# Neural-network predictions for possibly hypothetical materials (not calculations)

We ran ML-r²SCAN on BaNd2Sc2O7 in No. 136 (remark: without LO-TO splitting) and found that its highest zone-center phonon frequency is 706 cm-1.